# Approximate values from a learned model for real and hypothetical materials

formula, method, remark, n-type SBH [eV]
NbAs2(001) deposited on Nb2O5(100), ML-r2SCAN+rVV10 with HSE06 band edges, this method failed a lab check, 0.34
Ni3Sn4(001) deposited on SrTiN2(001), ML-r2SCAN+rVV10 with HSE06 band edges, this method failed a lab check, 0.37
TiSi2(111) [Fddd] deposited on CuGaSe2(103), ML-r2SCAN+rVV10 with HSE06 band edges, this method failed a lab check, 0.56
"HfTe2(0001) deposited on Zn2SnO4(001) [spinel (100)], lattice match 2", ML-r2SCAN+rVV10 with HSE06 band edges, this method failed a lab check, 1.10
Im-3m Cr(110) on Cmc21 Mg2PN3(100), ML-r2SCAN+rVV10 with HSE06 band edges, this method failed a lab check, 2.81
P63/mmc Zr(0001) on P21/c Ba2Bi2O5(100), ML-r2SCAN+rVV10 with HSE06 band edges, this method failed a lab check, 0.64
Pbam Ru5Si3(110) on Pnma YScO3(001), ML-r2SCAN+rVV10 with HSE06 band edges, this method failed a lab check, 3.07
Co2AlSi2(0001) deposited on monoclinic HfO2(11-1), ML-r2SCAN+rVV10 with HSE06 band edges, this method failed a lab check, 1.59
"C2/m NbSb2(001) on P63mc AlN(0001)A, fit 2", ML-r2SCAN+rVV10 with HSE06 band edges, this method failed a lab check, 2.55
YZn(110) deposited on rhombohedral GeTe(11-20), ML-r2SCAN+rVV10 with HSE06 band edges, this method failed a lab check, 0.45
Nb(100) deposited on ZrGeO4(112), ML-r2SCAN+rVV10 with HSE06 band edges, this method failed a lab check, 1.40
Ag2F(01-11) deposited on Ba3W2O9(11-23), ML-r2SCAN+rVV10 with HSE06 band edges, this method failed a lab check, 1.84
P63/mmc PdTe(10-10) on P63/mmc GaS(0001), ML-r2SCAN+rVV10 with HSE06 band edges, this method failed a lab check, 1.14
"P4/mmm FePt(001) on I4/mmm Rb2HgO2(110), fit 3", ML-r2SCAN+rVV10 with HSE06 band edges, this method failed a lab check, 0.67
TaB2(10-11) deposited on cubic GeTe(100), ML-r2SCAN+rVV10 with HSE06 band edges, this method failed a lab check, 0.28
Nb4O5(201) deposited on BaAgP(10-10), ML-r2SCAN+rVV10 with HSE06 band edges, this method failed a lab check, 0.35
NiSb(0001) deposited on Y3GaO6(110), ML-r2SCAN+rVV10 with HSE06 band edges, this method failed a lab check, 1.85
WSi2(001) deposited on InGaZnO4(11-20), ML-r2SCAN+rVV10 with HSE06 band edges, this method failed a lab check, -0.13
TbHg(100) deposited on CaMoO4(101), ML-r2SCAN+rVV10 with HSE06 band edges, this method failed a lab check; 4f levels left out, 0.23
"δ-NbN(100) deposited on YScO3(001), lattice match 4", ML-r2SCAN+rVV10 with HSE06 band edges, this method failed a lab check, 2.39
"HfSi2(010) deposited on Y3TaO7(010), lattice match 3", ML-r2SCAN+rVV10 with HSE06 band edges, this method failed a lab check, 1.37
V3B4(112) deposited on MnTe(10-12), ML-r2SCAN+rVV10 with HSE06 band edges, this method failed a lab check, 0.69
NiAl(110) deposited on CaMg2Bi2(0001), ML-r2SCAN+rVV10 with HSE06 band edges, this method failed a lab check, 0.65
Pd(100) deposited on GeS(100), ML-r2SCAN+rVV10 with HSE06 band edges, this method failed a lab check, 0.77